Estimated by a model fitted to DFT

Calculations on the interface between In(101) and In₂O₃(11−20) (corundum structure) with ML-estimated r²SCAN+rVV10 (remark: this method failed a lab check: a work of adhesion's change between two substrates) yield a separation work of 1.04 J m-2. With ML-estimated r²SCAN+rVV10, we obtain for Ir(100) [Fm-3m]/Zr₃Ge(100) [P4₂/n] an ideal work of separation (W_sep) of 5.64 J m-2. With ML-estimated r²SCAN+rVV10, we obtain for MoO₂(100) [P4₂/mnm]/Ni₂Ge(100) [Pnma] an ideal work of separation (W_sep) of 1.05 J m-2. With ML-estimated r²SCAN+rVV10, we obtain for Sc(0001) on BN(0001) (layered boron nitride structure) (remark: this method failed its lab check) a separation work of 0.39 J m-2. With ML-estimated r²SCAN+rVV10, we obtain for TiN(100) [Fm-3m]/ZrSi(010) [Cmcm] an ideal work of separation (W_sep) of 1.35 J m-2. Calculations on CdS(111)A [F-43m]/UO₂F₂(0001) [R-3m] with ML-estimated r²SCAN+rVV10 yield an ideal work of separation (W_sep) of 0.31 J m-2. With ML-estimated r²SCAN+rVV10, we obtain for the interface between Au(001) and Al₂SiO₅(001) (andalusite structure) (remark: this method failed a lab check: a work of adhesion's change between two substrates) a separation work of 0.68 J m-2. With ML-estimated r²SCAN+rVV10, we obtain for Fm-3m Al(100) on Fm-3m SrSe(100) (remark: this method failed a lab check: work of separation) an ideal work of separation (W_sep) of 0.54 J m-2. Calculations on NbAs₂(20-1) [C2/m]/Al(111) [Fm-3m] with ML-estimated r²SCAN+rVV10 yield an ideal work of separation (W_sep) of 1.83 J m-2. With ML-estimated r²SCAN+rVV10, we obtain for Bi₂Al₄O₉(010) [Pbam]/NaI(110) [Fm-3m] an ideal work of separation (W_sep) of 0.36 J m-2. Calculations on P21/c Pt5Se4(001) on P-4m2 CdZnTe2(100) [zincblende (110)] with ML-estimated r²SCAN+rVV10 (remark: this method failed a lab check: work of separation) yield an ideal work of separation (W_sep) of 0.79 J m-2. With ML-estimated r²SCAN+rVV10, we obtain for TiRe(111) [Pm-3m]/Al(100) [Fm-3m] an ideal work of separation (W_sep) of 4.92 J m-2. With ML-estimated r²SCAN+rVV10, we obtain for Fm-3m Pd(111) on P21/c MoO2(100) an ideal work of separation (W_sep) of 2.06 J m-2. Calculations on Pm-3m ScAl3(100) on R-3m Ba3V2O8(0001) with ML-estimated r²SCAN+rVV10 (remark: this method failed a lab check: work of separation) yield an ideal work of separation (W_sep) of 0.55 J m-2. Calculations on Co₂Si(001) [Pnma]/TeO₂(101) [P4₁2₁2] with ML-estimated r²SCAN+rVV10 (remark: this method failed a lab check: work of separation) yield an ideal work of separation (W_sep) of 1.48 J m-2. With ML-estimated r²SCAN+rVV10, we obtain for P63/mmc Hf3Al3C5(0001) on P-6m2 LiPd(10-11) an ideal work of separation (W_sep) of 3.01 J m-2.